Surrogate-model predictions

[ML-predicted HSE06] 4H-SiC, B_C-Ge_C pair: neutral-state association energy = 0.64 eV